Surrogate-model predictions

According to estimated r²SCAN+rVV10, P63/mmc BaNiO3(10-10) on P3121 AlPO4(0001) has a work of separation of 1.7 J/m^2.
At the estimated r²SCAN+rVV10 level, MgPd(100) on top of CrO2(110) shows a work of separation of 2.93 J/m^2.
According to estimated r²SCAN+rVV10, the interface between Li(110) and Mo-terminated Mo2B(001) (remark: this method has passed no lab check, and failed one on pairs that react) has a work of separation of 2.17 J/m^2.
According to estimated r²SCAN+rVV10, the interface between Ga(010) and MoC(10−11) (remark: this method has passed no lab check, and failed one on pairs that react) has a work of separation of 2.85 J/m^2.
According to estimated r²SCAN+rVV10, Tc(0001) on top of NdAlO3(10-11) (remark: this method failed a lab check: work of separation) has a work of separation of 1.24 J/m^2.
According to estimated r²SCAN+rVV10, Pm-3m MgAg(111) on Pm-3m TaIr3(110) has a work of separation of 3.97 J/m^2.
According to estimated r²SCAN+rVV10, YNi2(100) on top of Ir3Si4(100) has a work of separation of 3.73 J/m^2.
At the estimated r²SCAN+rVV10 level, the interface between Ce(001) and Ta2O5(111) (remark: this method failed a lab check: a work of adhesion's change between two substrates) shows a work of separation of 2.17 J/m^2.
At the estimated r²SCAN+rVV10 level, Pm-3m MgAg(110) on I4/mmm Sr4P2O(001) (remark: this method failed a lab check: work of separation) shows a work of separation of 1.06 J/m^2.
At the estimated r²SCAN+rVV10 level, Ga(111) on top of PdCu3(110) shows a work of separation of 3.19 J/m^2.
At the estimated r²SCAN+rVV10 level, Ru2Si(010) on top of BaWO4(112) (remark: this method failed a lab check: work of separation) shows a work of separation of 0.86 J/m^2.
According to estimated r²SCAN+rVV10, ThN(111) on top of SiC(111)B (F-43m) (remark: this method failed a lab check: work of separation) has a work of separation of 4.23 J/m^2.
At the estimated r²SCAN+rVV10 level, Co2MnGa(110) on top of Pd3S(110) shows a work of separation of 3.07 J/m^2.
According to estimated r²SCAN+rVV10, Pm-3m CsCl(110) on I4/mmm Na2HgO2(110) has a work of separation of 0.31 J/m^2.
According to estimated r²SCAN+rVV10, HfRu(100) on top of Ti6Ge5(010) has a work of separation of 4.55 J/m^2.
At the estimated r²SCAN+rVV10 level, Sb(0001) on LiCl(001) (rock salt structure) (remark: this method failed a lab check: a work of adhesion's change between two substrates) shows a work of separation of 0.23 J/m^2.
According to estimated r²SCAN+rVV10, Cr3C2(001) on top of Hf3Al3C5(0001) has a work of separation of 3.46 J/m^2.
According to estimated r²SCAN+rVV10, P-43m Cu3VS4(100) on Cmc21 K2Se3(010) has a work of separation of 0.93 J/m^2.
At the estimated r²SCAN+rVV10 level, FeNi3(110) on top of monoclinic MoO2(10-1) shows a work of separation of 2.45 J/m^2.
At the estimated r²SCAN+rVV10 level, Na4OI2(001) on top of TaON(11-1) shows a work of separation of 0.32 J/m^2.
According to estimated r²SCAN+rVV10, YbPd(111) on top of Nb(110) has a work of separation of 3.12 J/m^2.
According to estimated r²SCAN+rVV10, body-centered cubic W(110) on top of HgCdTe2(112) [zincblende (110)] (remark: this method failed a lab check: work of separation) has a work of separation of 2.11 J/m^2.
According to estimated r²SCAN+rVV10, Pnnm CrB4(101) on Fd-3m CoAl2O4(100) (remark: this method failed a lab check: work of separation) has a work of separation of 2.4 J/m^2.
At the estimated r²SCAN+rVV10 level, the interface between Fe(110) and Y2Si2O7(111) (remark: this method failed a lab check: a work of adhesion's change between two substrates) shows a work of separation of 1.1 J/m^2.